Approximate values from a learned model for real and hypothetical materials (not calculations):

Task: estimate the ML-HSE06 result for Li₂SrO₂ (space group P3̄m1).
Answer: predicted smallest valence-to-conduction band separation at the same k-point 5.81 eV

Q: What does ML-HSE06+SOC give for the Cd₀.₆₂₅Zn₀.₃₇₅Se/In₀.₄₃₇₅Ga₀.₅₆₂₅As₀.₇₅Sb₀.₂₅ heterojunction, (001) orientation, at the in-plane lattice constant of InP?
A: The predicted band gap of In₀.₄₃₇₅Ga₀.₅₆₂₅As₀.₇₅Sb₀.₂₅ is 0.440 eV.

Task: estimate the ML-r2SCAN+U result for manganese molybdate (MnMoO₄) (space group I4₁md) (absolute temperature 300 K).
Answer: cutoff frequency for 50% of the phonon heat transport 83.1 cm^-1

Q: What does ML-r²SCAN give for MnTa₂O₇F (space group Cmmm)?
A: The average phonon wavenumber is 375 cm^-1.

Task: estimate the ML-r²SCAN result for Pd6BAu (space group Fddd).
Answer: T_vis of a 10 nm film 27.8 %

Task: estimate the ML-r²SCAN result for TaHfBiSb (space group P3̄m1).
Answer: electrical resistivity times electron MFP 23.1 ×10⁻¹⁶ Ω m²

Task: estimate the ML-r2SCAN+rVV10 result for the Pt(111)/Nb-terminated aluminium diboride-structured NbB₂(0001) interface.
Answer: interfacial distance 2.19 angstrom

Q: What does ML-r2SCAN+U give for Ta6V3O11 (space group R-3m)?
A: The predicted smallest valence-to-conduction band separation at the same k-point is 0.77 eV.

Task: estimate the ML-r²SCAN result for Cu₃MoN₄ (space group I4₁/a).
Answer: vm 3.00 km/s

Q: What does ML-r2SCAN+rVV10 shifted to the HSE06 gap give for Pb₃Br₅Cl (space group C2/m)?
A: The direct absorption edge (α = 10 μm⁻¹) is 4.26 eV.

Q: What does ML-r²SCAN give for Zn2GeF8 (space group Cm)?
A: The phonon contribution to the Helmholtz free energy (T = 50 K) is 55.2 meV/atom.

Q: What does ML-r2SCAN+rVV10 give for NaCl-type dysprosium monoselenide?
A: The single-crystal elastic constant C11 is 215 GPa.